Q: What does ML-r2SCAN give for trigonal ordered Sr0.5Ca0.5Zn3GaPt (P3m1)?
A: The interband contribution to ε2 at 3 eV is 9.6.

Task: estimate the ML-r2SCAN result for orthorhombic SmAgGe (Pnma).
Answer: interband contribution to ε2 at 3 eV 15.6

Task: estimate the ML-r2SCAN result for RuIr3 (R32).
Answer: interband contribution to ε2 at 3 eV 24.4

Task: estimate the ML-r2SCAN result for Sc6MgSn (Pbam).
Answer: interband contribution to ε2 at 3 eV 9.2

Q: What does ML-r2SCAN give for cubic ordered Zr0.5Ti0.5V2 (F-43m)?
A: The interband contribution to ε2 at 3 eV is 17.5.

Task: estimate the ML-r2SCAN result for OCa4Mg5 (P4/mmm).
Answer: interband contribution to ε2 at 3 eV 5.13

Q: What does ML-r2SCAN give for HfBa3Co8 (P3m1)?
A: The interband contribution to ε2 at 3 eV is 13.4.

Task: estimate the ML-r2SCAN result for orthorhombic LaYPd2 (Amm2).
Answer: interband contribution to ε2 at 3 eV 10.7